Surrogate-model predictions

[ML-DFT-HSE06] aluminum nitride AlN, lithium–iron defect pair (Li(i)–Fe(Al)): binding energy (energy released on pairing) for neutral pair from neutral constituents = 3.28 eV